Predictions of a model fitted to DFT for real and hypothetical materials

ML-r²SCAN+rVV10 run on PH₄GaF₄ [P4₂/mbc, tetragonal] (remark: without LO-TO splitting) finished: highest optical phonon frequency at Γ = 2897 1/cm
ML-r2SCAN run on La8C3N4 [R-3m] (remark: without LO-TO splitting) finished: highest optical phonon frequency at Γ = 521 1/cm
ML-r²SCAN+rVV10 run on AgHgOI [P1̄, triclinic] (remark: without LO-TO splitting) finished: highest optical phonon frequency at Γ = 599 1/cm
ML-r2SCAN run on Pd₂CrSe₄ [P2/m, monoclinic] (remark: without LO-TO splitting) finished: highest optical phonon frequency at Γ = 249 1/cm
ML-r2SCAN run on Au(SeO₃)Br [P2₁2₁2₁, orthorhombic] (remark: without LO-TO splitting) finished: highest optical phonon frequency at Γ = 842 1/cm
ML-r2SCAN run on Ba3CaMo2O10 [P21/c] (remark: without LO-TO splitting) finished: highest optical phonon frequency at Γ = 846 1/cm
ML-r2SCAN run on Be₄ZnPb₄O₁₁ [I4̄, tetragonal] (remark: without LO-TO splitting) finished: highest optical phonon frequency at Γ = 819 1/cm
ML-r²SCAN+rVV10 run on Rb₂MnSe₂ [Ibam, orthorhombic] (remark: without LO-TO splitting) finished: highest optical phonon frequency at Γ = 230 1/cm
ML-r2SCAN run on Y₅Sn₄ [Cmce, orthorhombic] (remark: without LO-TO splitting) finished: highest optical phonon frequency at Γ = 185 1/cm
ML-r²SCAN+U run on V8Cu9Ni5O33 [C2/c] (remark: without LO-TO splitting) finished: highest optical phonon frequency at Γ = 890 1/cm
ML-r²SCAN+rVV10 run on Ag₂HgGeTe₃S [Cm, monoclinic] (remark: without LO-TO splitting) finished: highest optical phonon frequency at Γ = 348 1/cm
ML-r2SCAN run on Ba₃ZnSb₂O₉ [P3̄m1, trigonal] (remark: without LO-TO splitting) finished: highest optical phonon frequency at Γ = 723 1/cm
ML-r2SCAN run on Mg2Cu2Sb2O [P63/mmc] (remark: without LO-TO splitting) finished: highest optical phonon frequency at Γ = 462 1/cm
ML-r2SCAN run on Ca₃Y₄H₆S₆O₆ [C2/c, monoclinic] (remark: without LO-TO splitting) finished: highest optical phonon frequency at Γ = 3529 1/cm
ML-r²SCAN+U run on RbNiRhF6 [P312] (remark: without LO-TO splitting) finished: highest optical phonon frequency at Γ = 528 1/cm
ML-r²SCAN+rVV10 run on Ni(O₂)₂F₂ [Pca2₁, orthorhombic] (remark: without LO-TO splitting) finished: highest optical phonon frequency at Γ = 1607 1/cm
ML-r2SCAN run on CaZr₃Zn₃CrAs₈ [Imm2, orthorhombic] (remark: without LO-TO splitting) finished: highest optical phonon frequency at Γ = 270 1/cm
ML-HSE06 run on MnO(PO₄) [Pnma, orthorhombic] (remark: without LO-TO splitting) finished: highest optical phonon frequency at Γ = 1202 1/cm
ML-r²SCAN+U run on Ni2SnGeF12 [C2] (remark: without LO-TO splitting) finished: highest optical phonon frequency at Γ = 670 1/cm
ML-r²SCAN+U run on Sr8Fe2Se2O13 [C2/m] (remark: without LO-TO splitting) finished: highest optical phonon frequency at Γ = 707 1/cm
ML-r2SCAN run on SnZrTiSe₄ [Cm, monoclinic] (remark: without LO-TO splitting) finished: highest optical phonon frequency at Γ = 268 1/cm
ML-r²SCAN+rVV10 run on Nd₃FeGaSe₇ [P1̄, triclinic] (remark: without LO-TO splitting) finished: highest optical phonon frequency at Γ = 274 1/cm
ML-PBE0 run on Hf4Ti3RuO16 [I-43m] (remark: without LO-TO splitting) finished: highest optical phonon frequency at Γ = 835 1/cm
ML-r²SCAN+rVV10 run on Al₂TeS₄ [P4̄m2, tetragonal] (remark: without LO-TO splitting) finished: highest optical phonon frequency at Γ = 497 1/cm